A fitted model's guesses for real and hypothetical materials

Crystal & Symmetry & System & Method & Remark & Result \\
\hline
Cu2WO4 & Fd-3m & - & ML-PBE0 & - & static k value 11.3 \\
Ti3Sn2O10 & Cmm2 & V_O (q = 0), at the O-rich extreme & ML-r²SCAN & - & ΔE_f 3.99 eV \\
Mg2Cu contact to SiGe(001) & - & - & ML-r2SCAN with HSE06 band edges & this method failed a lab check & n-type barrier height 0.55 eV \\
cubic Lu2O3(110) contacted by cubic ScNi2(100) & - & - & ML-r2SCAN+rVV10 with HSE06 band edges & this method failed a lab check & n-type barrier height 1.32 eV \\
(001)-oriented Zr9Zn12Si4Se6 surface & P4_2/mmc & - & ML-LDA & - & WF 4.75 eV \\
La2Zr2As3 & C2/m & - & ML-HSE06 & - & estimated band-gap energy 0.00 eV \\
(211)-oriented LuNi4P2 surface & P4_2/mnm & - & ML-RPBE & - & nitrogen adsorption energy calculated with the RPBE functional 0.14 eV \\
amorphous Fe74Nb26 oxide & - & - & ML-r2SCAN+rVV10 & a learned potential made the glass & formation energy -2.35 eV per atom \\
RbK2AlSb2 & Ibam & - & ML-HSE06 & - & estimated band-gap energy 1.56 eV \\
beryllium telluride (BeTe) & Cmc2_1 & (100) surface plane & ML-r2SCAN+rVV10 & - & VBM depth below vacuum 5.64 eV \\
orthorhombic SrBi2Ta2O9(100)/Ca3Th2O7(100) [Cmc2_1] junction & - & - & ML-r2SCAN+rVV10 & this method failed a lab check & work of separation 1.65 J m-2 \\
Ca2MoO4 & Fddd & Mn_Mo & ML-r2SCAN with HSE06 band edges & further charges may be stable & trap level E_t − E_v (0/-1) 1.62 eV \\